# Neural-network predictions for known or invented materials (not first-principles results)

ML-r²SCAN+rVV10 with HSE06 band edges run on Fm-3m Co2MnSn (110) on an I-42d CuGaSe2 (110) substrate (remark: this method failed a lab check) finished: electron injection barrier = 0.22 eV
ML-r²SCAN+rVV10 with HSE06 band edges run on P-3m1 PtSe2 (0001) on a P6_3/mmc MoS2 (0001) substrate (remark: this method failed a lab check) finished: electron injection barrier = 0.67 eV